A fitted model's guesses for known or invented materials (not simulated directly):

an ML model of a dielectric-dependent hybrid + SOC predicts that β-Al0.5In0.25Ga1.25O3/β-Al0.5Ga1.5O3 on β-Al0.75Ga1.25O3(001) (remark: this method failed a lab check) has a valence band offset ΔE$_{v}$ (positive if lower in the second layer) of 0.1 eV.
an ML model of a dielectric-dependent hybrid + SOC predicts that the KSb$_{0.75}$Ta$_{0.25}$O$_{3}$–La$_{0.5}$Bi$_{0.5}$Ga$_{0.25}$Sc$_{0.75}$O$_{3}$ heterointerface (substrate: BaTi$_{0.5}$Ge$_{0.5}$O$_{3}$(001)) (remark: this method failed a lab check) has a valence band offset ΔE$_{v}$ (positive if lower in the second layer) of -1.6 eV.
an ML model of a dielectric-dependent hybrid + SOC gives Ba0.5Ca0.5TiO3/Ca0.5Pb0.5SnO3 on SrTiO3(001) (remark: this method failed a lab check) a valence band offset ΔE$_{v}$ (positive if lower in the second layer) of -0.7 eV.
an ML model of a dielectric-dependent hybrid + SOC predicts that NaSbO3/LaSc0.5In0.5O3 on SrTiO3(001) (remark: this method failed a lab check) has a valence band offset ΔE$_{v}$ (positive if lower in the second layer) of -0.9 eV.
an ML model of a dielectric-dependent hybrid + SOC predicts that the SrSn$_{0.75}$Zr$_{0.25}$O$_{3}$–SrSnO$_{3}$ heterointerface (substrate: SrTiO$_{3}$(001)) (remark: this method failed a lab check) has a valence band offset ΔE$_{v}$ (positive if lower in the second layer) of 0.1 eV.
an ML model of a dielectric-dependent hybrid + SOC predicts that the KSb$_{0.75}$Nb$_{0.25}$O$_{3}$–Ca$_{0.5}$Sr$_{0.5}$ZrO$_{3}$ heterointerface (substrate: K$_{0.5}$Na$_{0.5}$NbO$_{3}$(001)) (remark: this method failed a lab check) has a valence band offset ΔE$_{v}$ (positive if lower in the second layer) of -0.2 eV.
an ML model of a dielectric-dependent hybrid + SOC predicts that the Ca$_{0.5}$Sr$_{0.5}$HfO$_{3}$–K$_{0.5}$Ag$_{0.5}$Ta$_{0.25}$Nb$_{0.75}$O$_{3}$ heterointerface (substrate: KTaO$_{3}$(001)) (remark: this method failed a lab check) has a valence band offset ΔE$_{v}$ (positive if lower in the second layer) of -0.7 eV.
an ML model of a dielectric-dependent hybrid + SOC gives the β-In$_{0.25}$Al$_{0.75}$GaO$_{3}$–β-Al$_{0.5}$In$_{0.25}$Ga$_{1.25}$O$_{3}$ heterointerface (substrate: β-AlGaO$_{3}$(010)) (remark: this method failed a lab check) a valence band offset ΔE$_{v}$ (positive if lower in the second layer) of -0.1 eV.
an ML model of a dielectric-dependent hybrid + SOC predicts that β-Al1.5In0.5O3/β-Ga2O3 on β-Al0.5In0.5GaO3(010) (remark: this method failed a lab check) has a valence band offset ΔE$_{v}$ (positive if lower in the second layer) of -0.3 eV.
an ML model of a dielectric-dependent hybrid + SOC predicts that the β-Al$_{0.75}$In$_{0.5}$Ga$_{0.75}$O$_{3}$–β-In$_{0.5}$Al$_{1.5}$O$_{3}$ heterointerface (substrate: β-Al$_{0.5}$Ga$_{1.5}$O$_{3}$(010)) (remark: this method failed a lab check) has a valence band offset ΔE$_{v}$ (positive if lower in the second layer) of 0.3 eV.
an ML model of a dielectric-dependent hybrid + SOC gives the β-AlGa$_{0.75}$In$_{0.25}$O$_{3}$–β-AlGa$_{0.5}$In$_{0.5}$O$_{3}$ heterointerface (substrate: β-AlGaO$_{3}$(001)) (remark: this method failed a lab check) a valence band offset ΔE$_{v}$ (positive if lower in the second layer) of -0.2 eV.
an ML model of a dielectric-dependent hybrid + SOC predicts that the PbHfO$_{3}$–Pb$_{0.5}$Sr$_{0.5}$HfO$_{3}$ heterointerface (substrate: BiInO$_{3}$(001)) (remark: this method failed a lab check) has a valence band offset ΔE$_{v}$ (positive if lower in the second layer) of 0.0 eV.
an ML model of a dielectric-dependent hybrid + SOC gives BaZr0.75Ti0.25O3/AgTaO3 on SrTiO3(001) (remark: this method failed a lab check) a valence band offset ΔE$_{v}$ (positive if lower in the second layer) of -0.7 eV.
an ML model of a dielectric-dependent hybrid + SOC predicts that PbTiO3/Sr0.5Pb0.5Zr0.5Ti0.5O3 on PrScO3(001) (remark: this method failed a lab check) has a valence band offset ΔE$_{v}$ (positive if lower in the second layer) of 0.2 eV.
an ML model of a dielectric-dependent hybrid + SOC predicts that the BiSc$_{0.75}$Al$_{0.25}$O$_{3}$–Ca$_{0.5}$Ba$_{0.5}$SnO$_{3}$ heterointerface (substrate: SrTiO$_{3}$(001)) (remark: this method failed a lab check) has a valence band offset ΔE$_{v}$ (positive if lower in the second layer) of 1.8 eV.
an ML model of a dielectric-dependent hybrid + SOC gives the β-Ga$_{1.5}$Al$_{0.5}$O$_{3}$–β-Ga$_{0.75}$Al$_{1.25}$O$_{3}$ heterointerface (substrate: β-AlIn$_{0.25}$Ga$_{0.75}$O$_{3}$(010)) (remark: this method failed a lab check) a valence band offset ΔE$_{v}$ (positive if lower in the second layer) of 0.1 eV.
an ML model of a dielectric-dependent hybrid + SOC predicts that the SrSn$_{0.5}$Hf$_{0.5}$O$_{3}$–Na$_{0.5}$K$_{0.5}$SbO$_{3}$ heterointerface (substrate: BaHf$_{0.75}$Sn$_{0.25}$O$_{3}$(001)) (remark: this method failed a lab check) has a valence band offset ΔE$_{v}$ (positive if lower in the second layer) of -0.4 eV.
an ML model of a dielectric-dependent hybrid + SOC predicts that the SrZrO$_{3}$–YScO$_{3}$ heterointerface (substrate: LaScO$_{3}$(001)) (remark: this method failed a lab check) has a valence band offset ΔE$_{v}$ (positive if lower in the second layer) of -0.7 eV.
an ML model of a dielectric-dependent hybrid + SOC predicts that the BaTiO$_{3}$–BiIn$_{0.25}$Ga$_{0.75}$O$_{3}$ heterointerface (substrate: Sr$_{0.5}$Ca$_{0.5}$ZrO$_{3}$(001)) (remark: this method failed a lab check) has a valence band offset ΔE$_{v}$ (positive if lower in the second layer) of -0.5 eV.
an ML model of a dielectric-dependent hybrid + SOC predicts that the β-AlGa$_{0.75}$In$_{0.25}$O$_{3}$–β-Ga$_{2}$O$_{3}$ heterointerface (substrate: β-Al$_{0.25}$In$_{0.25}$Ga$_{1.5}$O$_{3}$(010)) (remark: this method failed a lab check) has a valence band offset ΔE$_{v}$ (positive if lower in the second layer) of -0.1 eV.
an ML model of a dielectric-dependent hybrid + SOC predicts that LaGa0.25Sc0.75O3/SrZrO3 on PbHfO3(001) (remark: this method failed a lab check) has a valence band offset ΔE$_{v}$ (positive if lower in the second layer) of 0.5 eV.
an ML model of a dielectric-dependent hybrid + SOC predicts that the Bi$_{0.5}$La$_{0.5}$GaO$_{3}$–Ag$_{0.5}$K$_{0.5}$NbO$_{3}$ heterointerface (substrate: BiInO$_{3}$(001)) (remark: this method failed a lab check) has a valence band offset ΔE$_{v}$ (positive if lower in the second layer) of 0.1 eV.
an ML model of a dielectric-dependent hybrid + SOC gives β-Al0.25In0.5Ga1.25O3/β-Al1.5Ga0.5O3 on β-In0.25Ga1.75O3(001) (remark: this method failed a lab check) a valence band offset ΔE$_{v}$ (positive if lower in the second layer) of 0.4 eV.
an ML model of a dielectric-dependent hybrid + SOC gives the β-Ga$_{0.5}$Al$_{1.5}$O$_{3}$–β-Ga$_{0.75}$Al$_{1.25}$O$_{3}$ heterointerface (substrate: β-Al$_{0.25}$Ga$_{1.75}$O$_{3}$(010)) (remark: this method failed a lab check) a valence band offset ΔE$_{v}$ (positive if lower in the second layer) of -0.1 eV.